Surrogate-model predictions for real and hypothetical materials

Pnma BaCO3(001) on Fd-3m C(100) | ML-r2SCAN+rVV10 (remark: this method failed a lab check) | work of separation W$_{sep}$ 0.49 J/m^2
YSe contact on AlGaN$_{2}$(0001) | ML-r2SCAN with HSE06 band edges (remark: this method failed a lab check) | φ$_{Bn}$ 1.14 eV
(010)-oriented NdAgTi$_{2}$O$_{6}$ surface [Pmc2$_{1}$] | ML-r2SCAN (remark: 4f levels left out) | E$_{vac}$ − E$_{VBM}$ 6.25 eV
LaPtAl$_{2}$Ge [P1] | ML-r2SCAN | ħω_p 3.34 eV
CaZr0.75Sn0.25O3/SrTiO3 on PbGeO3(001) | an ML model of a dielectric-dependent hybrid with spin–orbit coupling (remark: this method failed a lab check) | valence band step from SrTiO$_{3}$ to CaZr$_{0.75}$Sn$_{0.25}$O$_{3}$ -0.71 eV
MgTi2O5 [Cmcm] | ML-r2SCAN, quasi-harmonic to first order | α$_{V}$/3 at 300 K (r2SCAN) 6.9 ppm/°C
(011)-oriented C$_{13}$H$_{11}$BrO$_{5}$ surface [P-1] | ML-r2SCAN+rVV10 | E$_{vac}$ − E$_{VBM}$ 5.78 eV
amorphous Si84Sc12Y4 oxide | ML-r2SCAN (remark: a learned potential made the glass) | predicted gap with tail states 4.67 eV
PtSe2 [R-3m], As on Se's site | ML-DD-RSH-CAM (remark: further charges may be stable) | (0/1-) thermodynamic transition level above the valence band edge 0.23 eV
Zr$_{3}$Ag$_{2}$ [I4/mmm] | ML-r2SCAN | predicted VBM–CBM gap 0.00 eV
MnYO$_{3}$ [P6$_{3}$cm] | ML-r2SCAN+U and HSE06 | low-frequency dielectric constant 14.3
TiMoNi$_{6}$ [Pmm2], neutral V$_{Mo}$ center, Mo-rich | ML-r2SCAN | formation energy E$_{f}$ 2.11 eV
SrMg$_{3}$TiN$_{4}$ [P-1] | ML-r2SCAN (remark: without LO-TO splitting) | highest-frequency Γ mode without LO–TO splitting 786 cm⁻¹
VCo$_{2}$Rh$_{9}$ [P4/mmm] | ML-r2SCAN | compression modulus 256 GPa
Rh$_{3}$VO$_{7}$ [C222$_{1}$] | ML-r2SCAN+U | elastic shear modulus 96 GPa
Si$_{18}$Te$_{8}$Se$_{74}$ glass (at.%) | ML-r2SCAN+D3 (remark: a learned potential made the glass) | form. energy -0.17 eV/atom